compound, symmetry, method, predicted E_gap [eV]
hexagonal Mn2 Te5 Y2, #194, ML-r2SCAN+rVV10, 0.68
monoclinic Au1 Ba2 I3, #11, ML-r2SCAN+rVV10, 1.55